Output of a DFT surrogate for known or invented materials (not simulated directly):

LaTa7O19 [P-6c2] by ML-r2SCAN shifted to the HSE06 gap + SOC => refractive index nc at 589 nm 2.2
In(SeO3)Cl [Pnma] by ML-r2SCAN => Fröhlich electron-phonon coupling parameter for holes 7
Ca3MgAl3SiN7 [Pc] by ML-r2SCAN + SOC => electronic band gap at the r2SCAN+SOC level 3.4 eV
Ag2UO2(SeO3)2 [P21/c] by ML-r2SCAN => predicted lowest direct energy gap with spin–orbit effects 1.5 eV